Source of all values: a machine-learned model estimating the named method's output, not calculations or measurements. Some random noise has been added.

The table lists the estimated r2SCAN dopant segregation energy (best interface site relative to the semiconductor interior, negative if the interface is preferred) for Pt on Si(110) with a single Cu interstitial at the interface (remark: an idealized interface) as -1.1 eV.
The estimated r2SCAN result for the interfacial segregation energy (energy at the preferred interface site, taking the semiconductor interior as zero) of an interstitial Co atom at the plane of contact between a-Ga0.7La0.3O1.5 and Si(001) (remark: an idealized interface; a learned potential made the glass) is 0.0 eV.
Estimated r2SCAN puts the interface segregation energy for Se on the Ge sublattice at the interface between CoSi2 and Ge(001) (remark: an idealized interface) at -2.4 eV.
Modelling ScNiSi (relaxed from COD 1523283) on Si(001) with H at an interstitial site at the interface (remark: an idealized interface) with estimated r2SCAN, one finds that the solute segregation energy (energy with the dopant at its preferred interface site less that with it in the semiconductor) is -0.6 eV.
We report the estimated r2SCAN segregation energy per dopant atom for a substitutional Se atom at the boundary between SiGe(110) and a film of Tl (remark: an idealized interface) as about -2.7 eV.
For the interface segregation energy of an interface between ScNi2Ga (relaxed from COD 1523490) and Si(001) containing one Cr atom in an interstitial position (remark: an idealized interface), estimated r2SCAN yields -1.7 eV.
For reference, the estimated r2SCAN interfacial segregation energy for interstitial Ta in the interfacial region of Y/Ge(001) (remark: an idealized interface) is -3.2 eV.
The predicted interface segregation energy (lowest-energy interface site minus semiconductor bulk site) for the Y2Au/Si(001) heterointerface hosting Zn on the Si sublattice (remark: an idealized interface), using estimated r2SCAN, is -2.2 eV.
Estimated r2SCAN segregation energy (dopant energy at the best interface site minus that inside the semiconductor) for the Co interstitial located at the Ge(001)/HfSi2 (C49) boundary (remark: an idealized interface): about -2.96 eV.
Estimated r2SCAN | a single Zn interstitial placed at the Sc2Pt (relaxed from COD 2106085)-on-Si(110) interface (remark: an idealized interface) | bulk-to-interface transfer energy (dopant energy at the best interface site minus that in the semiconductor) | -1.31 eV
Estimated bulk-to-interface segregation energy for Ag at an interstitial site at the interface between Er and Si(001) (remark: an idealized interface) (estimated r2SCAN): about -3.2 eV.
The estimated r2SCAN result for the segregation energy (energy change on moving the dopant from inside the semiconductor to its most stable interface site) of the B_i defect at the boundary between Ge(110) and a film of Gd3Si5 (AlB2 type with ordered vacancies) (remark: an idealized interface) is -3.51 eV.
In the estimated r2SCAN description of Mo at an interstitial site at the Li/Si(001) interface (remark: an idealized interface), the dopant segregation energy is about -0.5 eV.
If you need the segregation energy (best interface site versus semiconductor bulk, negative values favour pile-up) for a single Sc interstitial at an interface site in the Hf5Sn3/Ge(001) stack (remark: an idealized interface), estimated r2SCAN gives about -2.9 eV.
Modelling the F interstitial in the interfacial region of Gd3Si5/Ge(001) (remark: an idealized interface) with estimated r2SCAN, one finds that the best-site segregation energy (interface minus semiconductor interior) is -2.9 eV.
Note that the estimated r2SCAN interfacial segregation energy for Al at an interstitial site sitting between the a-Zr0.9Al0.1O1.95 film and the Si(001) surface (remark: an idealized interface; a learned potential made the glass) is -1.6 eV.
The estimated r2SCAN data give the minimum segregation energy (interface minus semiconductor interior, at the most favourable site) for a single As atom replacing Si at the SiGe(001) face beneath a layer of LaGe (relaxed from COD 7222537) (remark: an idealized interface) as -0.8 eV.
The estimated r2SCAN result for the interfacial dopant segregation energy of one Bi atom in place of a host Si atom at the Si(001) face beneath a layer of LaGe (remark: an idealized interface) is about -1.42 eV.
